ML-r2SCAN gives Pd₅Pt₆In [Immm, No. 71] a formation energy of -0.17 eV/atom. ML-r2SCAN gives Hf and Zr on each other's sites in Hf3ZrO8 [P-1] (charge: 0) an energy to exchange two nearby atoms of 0.00 eV. ML-r2SCAN+rVV10 gives C9H13TaO4 [P21] a hole mass of 7.6 m_e. ML-r2SCAN+D3 predicts that amorphous As16Sb5S79 (remark: a learned potential made the glass) has a predicted gap without tail states of 2.00 eV. ML-r2SCAN+rVV10 with HSE06 band edges predicts that an InSe (0001) (P6₃/mmc)/hexagonal CdS (112̄0) stack has a valence offset (film less substrate) of 0.77 eV. ML-r2SCAN gives Nb6AuIn [Pm-3] a bulk modulus of 175 GPa. ML-r2SCAN+rVV10 predicts that a (1 2̄ 1) slab of Tl₂GeSe₃ [P1̄, No. 2] has a surface energy of 0.25 J/m2. ML-r2SCAN gives Cs₂Cr₃Te₄ [Fmm2, No. 42] a formation energy of -0.74 eV/atom. ML-r2SCAN+rVV10 gives bcc W (110) covered by cubic Mg₂Ge (110) (remark: this method failed a lab check) a work of separation of 2.92 J/m². ML-r2SCAN+rVV10 predicts that Pd₅Pt₃As₁₆ [R3̄, No. 148] has a formation energy of -0.44 eV/atom. an ML model of a dielectric-dependent hybrid + SOC gives the junction between KSb₀.₂₅Nb₀.₇₅O₃ and KNbO₃, pseudomorphic on PbTiO₃(001) (remark: this method failed a lab check) a hole barrier from the first layer into the second of -0.25 eV. ML-r2SCANh gives gallium vanadate [C2/m, No. 12] a formation energy of -2.33 eV/atom. ML-HSE06 predicts that glassy silicon yttrium oxynitride (Y/(Si+Y) = 0.13, N/(N+O) = 0.23) (remark: a learned potential made the glass) has a predicted gap with tail states of 4.73 eV. ML-r2SCAN gives Ba₃In₂P₄ [P1̄, No. 2] a predicted band gap of 1.50 eV. ML-r2SCAN gives Sr₁₂Cu₃Ru₄Rh₂ [Immm, No. 71] a predicted band gap of 0.00 eV. ML-r2SCAN gives ZrMo2 on β-Ga2O3(001) an interface energy of -1.97 J/m². ML-r2SCAN+rVV10 gives glassy silicon magnesium oxynitride (Mg/(Si+Mg) = 0.23, N/(N+O) = 0.6) (remark: a learned potential made the glass) a formation energy of -1.80 eV/atom. ML-HSE06 gives a (1 0 0) slab of CuGa₂O₃(OH) [P2₁/c, No. 14] (from the bulk band edges) an ionization potential of 5.73 eV. an ML model of a dielectric-dependent hybrid + SOC predicts that the junction between NaTaO₃ and PbTi₀.₅Sn₀.₅O₃, pseudomorphic on BaTiO₃(001) (remark: this method failed a lab check) has an electron barrier from the first layer into the second of 0.00 eV. ML-HSE06 + SOC predicts that the junction between InSb₀.₀₆₂₅P₀.₉₃₇₅ and In₀.₉₃₇₅Al₀.₀₆₂₅As₀.₄₃₇₅P₀.₅₆₂₅, pseudomorphic on GaSb(001) (remark: this method failed a lab check) has a hole barrier from the first layer into the second of 0.01 eV. ML-r2SCAN gives a neutral antimony vacancy (VSb) in Mo₆IrZn₃Sb₂ [R32, No. 155] (Sb-rich) a formation energy of 2.59 eV. ML-r2SCAN+rVV10 predicts that amorphous Ga60Zr29Sn11 oxide (remark: a learned potential made the glass) has a density of 5.47 g/cm³. ML-r2SCAN with HSE06's shift gives glassy silicon calcium zirconium oxynitride (Ca/(Si+Ca+Zr) = 0.17, Zr/(Si+Ca+Zr) = 0.09, N/(N+O) = 0.15) (remark: a learned potential made the glass; this method failed a lab check) a predicted Tauc gap of 4.99 eV. ML-r2SCAN predicts that a single aluminum impurity atom in gold has a heat of solution from its element of -0.82 eV.